## ScSi2O6 (space group No. 13)
ML-DFT-r2SCAN results
electron effective mass: 18 m_e

## K4IrO4 (space group No. 12)
ML-DFT-r2SCAN results
electron effective mass: 18 m_e

## K2SeS2 (space group No. 36)
ML-r2SCAN+rVV10 results
electron effective mass: 0.6 m_e

## Cd16MnSi15N32 (space group No. 1)
ML-DFT-r2SCAN results
electron effective mass: 3 m_e

## SrCrO4 (space group Cmcm)
ML-DFT-r2SCAN results
electron effective mass: 2.4 m_e

## Ag3GeBi3Te9Pb2 (space group No. 156)
ML-r2SCAN+rVV10 results
electron effective mass: 0.25 m_e

## V6GaSi2O17 (space group No. 9)
ML-r2SCAN+U results
electron effective mass: 8 m_e

## HfHTeBr (space group No. 160)
ML-r2SCAN+rVV10 results
electron effective mass: 0.7 m_e

## SrAl2As2O7 (space group R-3)
ML-DFT-r2SCAN results
electron effective mass: 1.6 m_e

## KBa3Sn2TaO10 (space group No. 107)
ML-DFT-r2SCAN results
electron effective mass: 0.4 m_e

## Li2U3ZrO12 (space group No. 55)
ML-DFT-r2SCAN results
electron effective mass: 23 m_e

## Zn2AlP5 (space group No. 82)
ML-r2SCAN, over all directions results
electron effective mass: 0.5 m_e

## LiSrBiS3 (space group No. 11)
ML-DFT-r2SCAN results
electron effective mass: 0.5 m_e

## Ag16Cu8P7NS32 (space group I-4)
ML-DFT-r2SCAN results
electron effective mass: 0.3 m_e

## KSr2IO6 (space group No. 14)
ML-DFT-r2SCAN results
electron effective mass: 0.6 m_e

## Y4SeS5 (space group No. 71)
ML-r2SCAN+rVV10 results
electron effective mass: 0.4 m_e